| crystal | symmetry | case | functional | remark | result |
|---|---|---|---|---|---|
| amorphous Ge50Sb15Se21Te14 | - | - | ML-r2SCAN+rVV10 | a learned potential made the glass | mass density 5.30 g/cm^3 |
| cubic Bi | Fm-3m, cubic | Ga as a dilute alloying solute | ML-r2SCAN | - | enthalpy of solution from the pure element 0.43 eV |
| Si0.125Ge0.875/Si0.5Ge0.5 on Si0.0625Ge0.9375(110) | - | - | ML-HSE06 with spin–orbit coupling | this method failed a lab check | valence-band offset (Si<sub>0.125</sub>Ge<sub>0.875</sub> minus Si<sub>0.5</sub>Ge<sub>0.5</sub>) 0.24 eV |
| Ge<sub>0.375</sub>Si<sub>0.625</sub>–Ge<sub>0.8125</sub>Si<sub>0.1875</sub> heterointerface grown on Ge(001) | - | - | ML-HSE06 with spin–orbit coupling | this method failed a lab check | conduction-band offset (Si<sub>0.1875</sub>Ge<sub>0.8125</sub> minus Si<sub>0.625</sub>Ge<sub>0.375</sub>) 0.45 eV |
| cubic ZrMo<sub>2</sub>(110) on top of thortveitite-type In<sub>2</sub>Si<sub>2</sub>O<sub>7</sub>(110) | - | - | ML-r2SCAN+rVV10 with HSE06 band edges | this method failed a lab check | φ<sub>Bn</sub> 0.40 eV |
| tetragonal SrGa<sub>4</sub>(101)/cubic KZnF<sub>3</sub>(100) interface | - | - | ML-r2SCAN+rVV10 | this method failed a lab check | work of separation per unit area 1.33 J m⁻² |
| tetragonal ZnSnP<sub>2</sub>(101)/tetragonal Y<sub>2</sub>Ge<sub>2</sub>O<sub>7</sub>(100) interface | - | - | ML-r2SCAN+rVV10 | this method failed a lab check | work of separation per unit area 1.04 J m⁻² |
| Zr32C31 | Pm-3m | - | ML-r2SCAN | - | direction-averaged coefficient of linear thermal expansion (CLTE) at 300 K 5.8 ppm/°C |
| Pt<sub>3</sub>Sn(111)–Sr-ended SrHfO<sub>3</sub>(101) (orthorhombic perovskite structure) interface | - | - | ML-r2SCAN+rVV10 | this method failed a lab check | interface separation energy 1.21 J m⁻² |
| MgSe–GaSb<sub>0.4375</sub>As<sub>0.5625</sub> heterointerface grown on GaSb(001) | - | - | ML-HSE06 with spin–orbit coupling | this method failed a lab check | valence-band offset (MgSe minus GaAs<sub>0.5625</sub>Sb<sub>0.4375</sub>) -2.11 eV |
| YAM (Y<sub>4</sub>Al<sub>2</sub>O<sub>9</sub>) | - | O-site N (N<sub>O</sub>) | ML-r2SCAN with HSE06 band edges | further charges may be stable | (0/-1) acceptor level above the valence band 2.44 eV |
| Pb on amorphous SiO2 | - | - | ML-r2SCAN | a learned potential made the glass; this method failed a lab check | eWF 3.89 eV |